Surrogate-model predictions for known or invented materials

Ba3 O11 Se1 Sn2 Ti1(1 0 0) in P2<sub>1</sub>
functional: ML-DFT-r2SCAN
E<sub>surf</sub>: 0.85 J/m^2